Crystal, Space group, System, Theory, Remark, Result
Ba₉P₄Se₁₅, R3m, -, ML-r²SCAN+rVV10, -, hole effective mass 4.1 m0
MgCd2In2As2Se2S, Imm2, -, ML-r²SCAN, -, optical dielectric constant calculated with r2SCAN 7.66
TaLi₇O₆, R3, "substitutional Dy impurity at the Li site, in the growth that favours it most", ML-r²SCAN with HSE06 band edges, further charges may be stable, formation energy with the Fermi level at midgap -0.06 eV
CdSe/AlP heterojunction grown on GaAs(001), -, -, ML-HSE06 + spin-orbit coupling, this method failed a lab check, hole barrier from CdSe into AlP 0.17 eV
amorphous Zr28Si27Hf27Sr18 oxynitride with 32% N, -, -, ML-r²SCAN, a learned potential made the glass, static relative permittivity 16.4
Ba₃Nb/amorphous SiO₂ gate stack, -, -, ML-r²SCAN, a learned potential made the glass, unrelaxed W_ad 2.86 J/m^2
NiUAs₂(0 0 1) surface, P4/nmm, -, ML-RPBE, -, DFT-RPBE adsorption energy E_ads of H -0.03 eV
melt-quenched amorphous HfMgLaOx (Hf:Mg:La = 84:11:5), -, -, ML-r²SCAN+rVV10, a learned potential made the glass, volumetric mass density 8.88 g cm⁻³